Machine-learning estimates, not calculations

With surrogate r²SCAN+rVV10, we obtain for Fddd TiGe2(111) on P63/mcm Hf5Ge3(10-11) a work of separation of 2.97 J/m².
Calculations on Nb$_{3}$B$_{4}$ (001) [Immm] with a Lu (0001) [P6$_{3}$/mmc] overlayer with surrogate r²SCAN+rVV10 yield a work of separation of 4.06 J/m².
Calculations on Im-3m Fe(100) on Pm-3m ThTe(110) with surrogate r²SCAN+rVV10 yield a work of separation of 2.89 J/m².
Calculations on Fm-3m PtIn2(110) on I4/mmm SrGa4(112) with surrogate r²SCAN+rVV10 yield a work of separation of 1.56 J/m².
With surrogate r²SCAN+rVV10, we obtain for ZrGe (001) [Pnma] with a Ni$_{2}$Ge (100) [Pnma] overlayer a work of separation of 3.09 J/m².
With surrogate r²SCAN+rVV10, we obtain for NbC (100) [Fm$\bar{3}$m] with a LaCd (100) [Pm$\bar{3}$m] overlayer a work of separation of 2.11 J/m².
With surrogate r²SCAN+rVV10, we obtain for Pnma LaAsTe(100) on Cmcm KCuO2(010) a work of separation of 1.34 J/m².
Calculations on SrAgP (10$\bar{1}$2) [P6$_{3}$/mmc] with a MgB$_{2}$ (10$\bar{1}$1) [P6/mmm] overlayer with surrogate r²SCAN+rVV10 (remark: this method failed a lab check: work of separation) yield a work of separation of 1.42 J/m².
Calculations on LaBr$_{3}$ (10$\bar{1}$0) [P6$_{3}$/m] with a CaMg$_{2}$Sb$_{2}$ (0001) [P$\bar{3}$m1] overlayer with surrogate r²SCAN+rVV10 yield a work of separation of 0.38 J/m².
Calculations on Cr (110) on top of MgWO$_{4}$ (010) with surrogate r²SCAN+rVV10 (remark: this method failed a lab check: a work of adhesion's change between two substrates) yield a work of separation of 1.47 J/m².
Calculations on ZnAs$_{2}$ (100) [P2$_{1}$/c] with a LaPt$_{2}$ (100) [Fd$\bar{3}$m] overlayer with surrogate r²SCAN+rVV10 (remark: this method failed a lab check: work of separation) yield a work of separation of 1.93 J/m².
Calculations on Mg(0001) on LiF(001) (rock salt structure) with surrogate r²SCAN+rVV10 (remark: this method failed a lab check: a work of adhesion's change between two substrates) yield a work of separation of 0.22 J/m².
With surrogate r²SCAN+rVV10, we obtain for Pnma Cr3C2(100) on P63/mmc WSe2(0001) (remark: this method failed a lab check: work of separation) a work of separation of 1.36 J/m².
Calculations on BaAg$_{5}$ (0001) [P6/mmm] with a Nb$_{5}$Si$_{3}$ (110) [I4/mcm] overlayer with surrogate r²SCAN+rVV10 yield a work of separation of 2.54 J/m².
Calculations on P42/mnm SnO2(100) on R-3m CdCN2(11-20) with surrogate r²SCAN+rVV10 yield a work of separation of 0.63 J/m².
Calculations on Fm-3m ThN(100) on Im-3m Cs(110) with surrogate r²SCAN+rVV10 yield a work of separation of 0.33 J/m².